Machine-learning estimates, not calculations

Task: estimate the ML-estimated HSE06 result for the Be_Hf-O_i pair in monoclinic HfO2 [P21/c] (remark: shallow levels aren't counted).
Answer: ε(-1/-2) referenced to the valence band edge 1.97 eV

Q: What does ML-HSE06 give for a single Mg atom replacing Si and substitutional B on the Si site on neighbouring sites in 4H-SiC (remark: shallow levels aren't counted)?
A: The ε(-2/-3) referenced to the valence band edge is 1.99 eV.